The numbers that follow are not calculations or measurements: all are machine-learned estimates of what the specified method would give. Some random noise has been added.

Within the surrogate r²SCAN approximation, the segregation energy (best interface site versus semiconductor bulk, negative values favour pile-up) for an interstitial Zn atom at the boundary between silicon (001) and a film of palladium (fcc) (remark: an idealized interface) takes the value -2.68 eV.
The predicted best-site segregation energy for one Ag atom in an interstitial position at the junction of TiIr and silicon (110) (remark: an idealized interface), using surrogate r²SCAN, is -1.9 eV.
Surrogate r²SCAN puts the segregation energy (dopant energy at the best interface site minus that inside the semiconductor) for an interface between Mo3Ge and silicon (111) containing an interstitial Fe atom (remark: an idealized interface) at about -2.51 eV.
For a system consisting of PtGa2 (fluorite type) on germanium (111) with an interstitial Hf atom at the interface (remark: an idealized interface), the surrogate r²SCAN bulk-to-interface transfer energy (dopant energy at the best interface site minus that in the semiconductor) is -2.96 eV.
The surrogate r²SCAN segregation energy for a single Al atom replacing Si placed at the iridium monosilicide (MnP type)-on-silicon (110) interface (remark: an idealized interface) is -1.38 eV.
For the S interstitial at the tin (white tin)/germanium (001) interface (remark: an idealized interface), surrogate r²SCAN gives the bulk-to-interface segregation energy as about -2.4 eV.
Surrogate r²SCAN puts the best-site segregation energy for Pd at an interstitial site at the junction of ditantalum boride and silicon (001) (remark: an idealized interface) at about -1.7 eV.
The table lists the surrogate r²SCAN segregation energy (best interface site versus semiconductor bulk, negative values favour pile-up) for H at an interstitial site at the germanium (001) face beneath a layer of iridium oxide (remark: an idealized interface) as -0.7 eV.
Turning to a single Ge atom replacing Si at the plane of contact between Au3Zn (relaxed from COD 1510522) and silicon (111) (remark: an idealized interface), the surrogate r²SCAN interface segregation energy (referenced to the dopant inside the semiconductor, negative if the best interface site attracts it) amounts to 0.0 eV.
Here the best-site segregation energy for an interface between lead and silicon (110) containing one C atom in an interstitial position (remark: an idealized interface) is given by surrogate r²SCAN as -1.4 eV.
According to surrogate r²SCAN, the minimum segregation energy (interface minus semiconductor interior, at the most favourable site) for Sn substituting for Si at the interface that silicon (111) forms with Ta2AlC (MAX phase) (remark: an idealized interface) equals about -0.4 eV.
For reference, the surrogate r²SCAN segregation energy (energy change on moving the dopant from inside the semiconductor to its most stable interface site) for an extra Cl atom between lattice sites placed at the Ga0.9Al0.1O1.5-on-silicon (001) interface (remark: an idealized interface; a learned potential made the glass) is -4.3 eV.
Density functional theory with surrogate r²SCAN puts the segregation energy (negative when the best interface site is more stable than a site inside the semiconductor) for an interstitial Cu atom at the plane of contact between Mo3Ga (relaxed from COD 4003990) and silicon (111) (remark: an idealized interface) at -1.5 eV.
Going by surrogate r²SCAN, the interface segregation energy for cobalt monosilicide on SiGe (001) with interstitial Pd at the interface (remark: an idealized interface) should be -1.4 eV.
If surrogate r²SCAN is used for one As atom in place of a host Si atom at the plane of contact between platinum and silicon (111) (remark: an idealized interface), the resulting energy of segregation (dopant at the optimal interface site minus dopant in the semiconductor) is about -0.9 eV.
The entry for Nb3Ga2 on silicon (110) with Be on the Si sublattice at the interface (remark: an idealized interface) records the surrogate r²SCAN bulk-to-interface transfer energy (dopant energy at the best interface site minus that in the semiconductor) as -1.54 eV.
